Rough figures, taken from calculations and perturbed at random

crystal, space group, system, functional, binding energy at E_F = mid-gap [eV]
HfO2, Pca21, complex of a F_O substitution and magnesium in place of one hafnium atom, approximate HSE06, 0.75